Predictions of a model fitted to DFT for possibly hypothetical materials (not calculations).

AlSc$_{7}$O$_{8}$F$_{8}$ [Pnma, orthorhombic]; ML-r²SCAN+D4; predicted energy band gap: 4.85 eV
CdCu$_{2}$SiTe$_{2}$S$_{2}$ [C2, monoclinic], In dopant on a Cd site (InCd); ML-r²SCAN with HSE06 band edges (remark: further charges may be stable); (-/0) thermodynamic transition level above the valence band edge: 1.27 eV